Machine-learning estimates, not calculations

ML-predicted HSE06 run on bulk hexagonal BN, substitutional Si on the B site and C substituting for N on neighbouring sites (remark: shallow levels aren't counted) finished: -1/-2 level, VBM-referenced = 5.05 eV
ML-predicted HSE06 run on crystalline InGaZnO4, with Ga and Zn ordered in rows, single Sr atom replacing Ga as a nearest neighbour of W on the Zn sublattice (remark: shallow levels aren't counted) finished: ε(+1/0) above the valence band maximum = 2.96 eV
estimated r2SCAN run on SrTiO3 in I4/mcm, P migration by the interstitial mechanism, tetragonal, charge +1 finished: activation energy for migration = 1.24 eV
ML-estimated HSE06 run on hafnon (HfSiO4), As substituting for Hf paired with substitutional P on the Si sublattice finished: binding energy (positive if they attract) (As_Hf(+1) + P_Si(+1) → As_Hf–P_Si(+2)) = -0.1 eV
estimated HSE06 run on diamond cubic Si in Fd-3m, interstitial Cl next to interstitial Cr finished: pair binding energy at total charge +2 = 0.14 eV
ML-estimated r2SCAN run on InP in F-43m, interstitial Ru in the +1 charge state, zinc-blende finished: hopping barrier for long-range diffusion = 0.87 eV
surrogate r2SCAN run on Y2O3, 0 state of the S interstitial, bixbyite finished: migration enthalpy = 1.26 eV
ML-HSE06 run on α-quartz SiO2, phosphorus replacing a silicon atom next to interstitial lithium finished: binding energy for P_Si(+1) + Li_i(+1) → P_Si–Li_i(+2) = -1.33 eV
ML-predicted HSE06 run on zircon, ZrSiO4, Ge on Zr's site next to interstitial K finished: neutral-state association energy = 2.32 eV
ML-predicted r2SCAN run on garnet Y3Al5O12, interstitial Cr with charge 0 finished: migration barrier = 0.75 eV
estimated HSE06 run on ZrO2 in P42/nmc, helium migration by the interstitial mechanism, tetragonal, charge 0 finished: migration barrier = 1.16 eV
ML-HSE06 run on HfZrO4 in Pc, complex of Ga on the Zr site and an extra, interstitial Li atom, an ordered alloy finished: energy released by the reaction Ga_Zr(0) + Li_i(+1) → Ga_Zr–Li_i(+1) = 0.45 eV
surrogate HSE06 run on zinc-blende CdTe in F-43m, C_Te-Cl_Te complex finished: complex binding energy for total charge +1 = 0.26 eV
estimated HSE06 run on beta-Ga2O3, Mo at a site normally held by Ga immediately neighbouring C at a site normally held by O finished: charge-conserving binding energy for C_O(0) + Mo_Ga(0) → C_O–Mo_Ga(0) = 0.9 eV
ML-predicted HSE06 run on cubic GaAs, Se on As's site next to a vacancy of As (remark: shallow levels aren't counted) finished: transition level above valence band (+2/0) = 0.48 eV
estimated r2SCAN run on ZnSe in F-43m, interstitial Br diffusion, zinc-blende, charge -1 finished: migration barrier = 0.89 eV
estimated HSE06 run on monoclinic HfO2, nearest-neighbor pair of Nb on the Hf site and B on the Hf site finished: neutral binding energy = 3.34 eV
estimated HSE06 run on anatase TiO2, one C atom in an interstitial position paired with an extra Fe atom between lattice sites at nearest-neighbour distance finished: neutral binding energy = 0.76 eV
ML-predicted HSE06 run on rhombohedral LaAlO3, P at a La site beside Ga substituting for Al finished: binding energy in the neutral charge state = 0.13 eV
ML-predicted r2SCAN run on BeO in P63mc, carbon hopping via vacancies, wurtzite, on O's site, paired with a vacancy of O, charge -2 finished: migration enthalpy = 5.3 eV
estimated HSE06 run on rock-salt MgO, In on Mg's site next to Se on O's site finished: reaction energy gain for In_Mg(+1) + Se_O(+2) → In_Mg–Se_O(+3) = -0.95 eV
ML-predicted HSE06 run on wurtzite AlN in P63mc, vacancy of N next to interstitial Ni finished: charge-conserving binding energy for v_N(+1) + Ni_i(+1) → v_N–Ni_i(+2) = 0.4 eV
estimated HSE06 run on 3C-SiC in F-43m, nearest-neighbour pair of the S_Si substitutional defect and a single O atom replacing C finished: reaction energy gain for O_C(0) + S_Si(0) → O_C–S_Si(0) = 2.5 eV
ML-estimated HSE06 run on zinc-blende SiGe, N on Si's site next to interstitial F, an ordered alloy finished: pair binding energy for a Fermi level at the conduction band's bottom = 0.17 eV
ML-predicted HSE06 run on zinc-blende AlAs in F-43m, Br on As's site next to C on As's site finished: fixed-charge binding energy (q = -1) = 0.23 eV
estimated r2SCAN run on wurtzite GaN, +1 state of interstitial Cr atoms finished: energy barrier for diffusion (excluding formation) = 1.37 eV
ML-HSE06 run on bixbyite In2O3, complex of B replacing an In atom and substitutional Hf on the In sublattice finished: binding energy in the neutral charge state = 0.18 eV
estimated HSE06 run on wurtzite ZnO, one H atom in an interstitial position adjacent to interstitial Zn finished: binding energy (attraction positive) for H_i(+1) + Zn_i(+2) + 2 e⁻ → H_i–Zn_i(+1) = -0.23 eV
surrogate HSE06 run on zinc-blende ZnS, Zr on Zn's site next to interstitial Cr (remark: shallow levels aren't counted) finished: +4/+3 transition level relative to the CBM (downward) = 3.17 eV
ML-predicted r2SCAN run on zinc-blende ZnTe, P_i with charge +1 finished: rate-limiting migration barrier = 0.53 eV
ML-predicted r2SCAN run on InGaAs2 in P-4m2, Mn migration by the interstitial mechanism, ordered zinc-blende, charge +1 finished: migration enthalpy = 0.39 eV
ML-estimated r2SCAN run on Al2O3 in R-3c, migration of interstitial N, corundum, charge -1 finished: migration barrier = 1.94 eV